Estimates, from a fitted model

Columns: ML-estimated low-frequency dielectric constant; ML-estimated volume per atom [Å³]; ML-estimated band gap [eV]
SrLaInS4 = 15.9 24.6 2.72
Ca3Si2B6O16 = 8.3 9.77 7.95
GeBr5Cl3 = 5.00 32.9 2.30
NaCoC4O8 = 5.2 12.26 3.48
CaCo0.92Al0.16Si1.92O5.88Se0.12 = 8.3 11.36 3.77
I4/mmm Ca2TiO4 = 55 12.26 3.67
NdHg3Cl9 = 10.7 27.5 3.84
Ba2FeGe2S7 = 10.0 25.5 2.20
Sr5V1.3Sb2.7S15 = 15.0 24.9 1.64
Rb2BeTe2 = 7.4 36.0 3.17
Rb0.92Cs0.08Cl = 4.96 36.4 8.21
Li2SiSeO6 = 8.2 10.05 5.45
C2/m Ba1.8Ca0.2SmNbO6 = 42.5 15.29 3.85
Ti2GeBi2Mo2O15 = 44.8 12.96 2.80
RbVO2 = 10.4 16.19 1.36
BaMg(OH)4·H2O = 8.7 9.68 5.95
Tl2PtCl4 = 10.3 30.2 1.86
Zn2Br0.5NCl0.5 = 9.0 17.55 3.18
Ca2GdNbO6 = 29.1 13.21 4.06
MgTa2S6 = 34.8 20.3 1.23
CaOsO3 = 20.4 11.48 0.22
NaBiSeO = 59 20.6 1.09
Ca2RbReO6 = 14.5 14.87 2.68
CrSiSe0.6S2.4 = 9.4 20.0 1.43
CoPrS3 = 20.4 18.76 0.66
NdMg4B3O10 = 9.5 10.32 6.28
CdBi0.02As1.98 = 18.0 25.0 1.00
SmBiO3 = 30.9 15.67 2.85
AgI0.1Br0.9C4N4 = 4.44 18.40 4.40
PbSn0.21Ge0.79O3 = 34.9 14.89 3.43
MnI = 8.8 29.2 3.10
Ba4DyB3O10 = 11.7 15.19 5.40